crystal  space group  theory  average electron effective mass [mₑ]
triclinic AlLi₃O₄Sr  P1̄  ML-r2SCAN+rVV10  0.52
HC3IBrO  P21/c  ML-r2SCAN+rVV10  2.75